Calculated results with some random noise added

approximate HSE06 run on wurtzite GaN, substitutional C on the N site paired with a single Fe atom replacing Ga at nearest-neighbour distance finished: binding energy of the neutral pair = 0.58 eV